SrHf0.5Ti0.5O3/SrSnO3 on KTaO3(001)
functional: an ML model of a dielectric-dependent hybrid + SOC
remark: this method failed a lab check
valence band discontinuity ΔE$_v$ (positive if higher in SrHf$_{0.5}$Ti$_{0.5}$O$_3$): 0.52 eV

Sr$_{0.5}$Ba$_{0.5}$TiO$_3$/BaGe$_{0.75}$Hf$_{0.25}$O$_3$ heterojunction, (001) orientation, at the in-plane lattice constant of Sr$_{0.5}$Pb$_{0.5}$Sn$_{0.5}$Ti$_{0.5}$O$_3$
functional: an ML model of a dielectric-dependent hybrid + SOC
remark: this method failed a lab check
valence band discontinuity ΔE$_v$ (positive if higher in Ba$_{0.5}$Sr$_{0.5}$TiO$_3$): 0.35 eV

AgTa0.75Nb0.25O3/BaTiO3 on SrTiO3(001)
functional: an ML model of a dielectric-dependent hybrid + SOC
remark: this method failed a lab check
valence band discontinuity ΔE$_v$ (positive if higher in AgTa$_{0.75}$Nb$_{0.25}$O$_3$): 0.36 eV

KSbO$_3$/SrTi$_{0.75}$Sn$_{0.25}$O$_3$ heterojunction, (001) orientation, at the in-plane lattice constant of LaGa$_{0.5}$Sc$_{0.5}$O$_3$
functional: an ML model of a dielectric-dependent hybrid + SOC
remark: this method failed a lab check
valence band discontinuity ΔE$_v$ (positive if higher in KSbO$_3$): -0.42 eV

AgTaO3/La0.5Y0.5ScO3 on KTaO3(001)
functional: an ML model of a dielectric-dependent hybrid + SOC
remark: this method failed a lab check
valence band discontinuity ΔE$_v$ (positive if higher in AgTaO$_3$): 0.64 eV

β-AlIn0.25Ga0.75O3/β-Al1.5In0.5O3 on β-Al0.5In0.5GaO3(001)
functional: an ML model of a dielectric-dependent hybrid + SOC
remark: this method failed a lab check
valence band discontinuity ΔE$_v$ (positive if higher in β-AlIn$_{0.25}$Ga$_{0.75}$O$_3$): 0.19 eV

PbSnO$_3$/CaHfO$_3$ heterojunction, (001) orientation, at the in-plane lattice constant of SrTiO$_3$
functional: an ML model of a dielectric-dependent hybrid + SOC
remark: this method failed a lab check
valence band discontinuity ΔE$_v$ (positive if higher in PbSnO$_3$): 0.84 eV

Na0.5Ag0.5NbO3/NaTaO3 on NaTa0.5Sb0.5O3(001)
functional: an ML model of a dielectric-dependent hybrid + SOC
remark: this method failed a lab check
valence band discontinuity ΔE$_v$ (positive if higher in Na$_{0.5}$Ag$_{0.5}$NbO$_3$): 1.23 eV